All results below come from a machine-learned surrogate that estimates what the named method would give; none is a calculation or measurement. Some random noise has been added.

The entry for Ta at an interstitial site immediately neighbouring Cr substituting for Ge in SiGe (F-43m) records the ML-estimated HSE06 neutral-pair binding energy as 2.66 eV.
The ML-estimated HSE06 prediction for the binding energy (cost of moving the two defects far apart, all species neutral) of O on the Si sublattice and substitutional Mg on the Si site in adjacent positions in the Si (Fd-3m) lattice is 2.9 eV.
For Sc at a site normally held by Si in the first coordination shell of a single P atom replacing Ge in SiGe, ordered as zinc blende (the real alloy is random) (remark: all defects neutral), ML-estimated HSE06 gives the pairwise binding energy as 2.01 eV.
The attachment energy (one extra neutral interstitial joining a neutral cluster, positive if bound) that ML-estimated HSE06 assigns to the defect in silicon made by adding an extra F atom between lattice sites to a cluster of four In substituted next to a vacancy is 2.41 eV.
ML-estimated HSE06 | Ca on the Si sublattice and H occupying one Si site side by side in silicon | neutral complex binding energy | about 3.0 eV
The ML-estimated HSE06 interstitial trapping energy (energy before capture minus energy after, neutral charge states throughout) for the F interstitial bound to a vacancy whose nearest neighbours include four Se in Si is 1.61 eV.
The ML-estimated HSE06 attachment energy (one extra neutral interstitial joining a neutral cluster, positive if bound) for the SbV complex in Ge after capturing Mo at an interstitial site is 2.4 eV.
Using ML-estimated HSE06, we find that the pairwise binding energy for Sc at a site normally held by Si next to the Mn interstitial in SiGe, ordered as zinc blende (the real alloy is random) (remark: all defects neutral) is 2.05 eV.
Within the ML-estimated HSE06 approximation, the complex binding energy (sum of the two neutral formation energies minus that of the neutral pair) for Cd on the Si sublattice next to the W_i defect in SiGe, ordered as zinc blende (the real alloy is random) takes the value 1.96 eV.
Within ML-estimated HSE06, the total association energy (energy released when the vacancy and all dopants come together, all species neutral) for a monovacancy with one C and one Be substituted in its first shell in germanium comes to about 0.9 eV.
Modelling a single B interstitial and an extra Ta atom between lattice sites side by side in SiGe, ordered as zinc blende (the real alloy is random) with ML-estimated HSE06, one finds that the neutral-pair binding energy is 2.11 eV.
For the pair binding energy (energy of the isolated neutral defects minus that of the neutral pair) of a vacancy on the Si sublattice and one Mg atom in place of a host Si atom in adjacent positions in the SiGe lattice, ML-estimated HSE06 yields 2.1 eV.
For a dopant-vacancy complex of composition Mg2V in Ge, we find the ML-estimated HSE06 total binding energy (fully separated minus clustered, neutral charge states throughout) to be 2.7 eV.
For the La_Si substitutional defect directly beside Y occupying one Ge site in SiGe (F-43m) (remark: all defects neutral), ML-estimated HSE06 gives the binding energy as about 2.22 eV.
With ML-estimated HSE06, the neutral-pair binding energy for the first-neighbour pair formed by the Pd_i defect and a single Pt interstitial in Ge is about 1.4 eV.
Entry for an extra C atom between lattice sites attached to a vacancy decorated with two Zn on adjacent substitutional sites in Ge (remark: all defects neutral): ML-estimated HSE06 binding energy of the added interstitial = about 4.23 eV.
The ML-estimated HSE06 result for the neutral binding energy (referenced to the two isolated neutral defects, positive if pairing is favoured) of interstitial H paired with the Fe-on-Ge substitution at nearest-neighbour distance in germanium is 2.33 eV.
The entry for interstitial W attached to the vacancy-centred S2V cluster in germanium (remark: all defects neutral) records the ML-estimated HSE06 stepwise interstitial binding energy as about 2.40 eV.
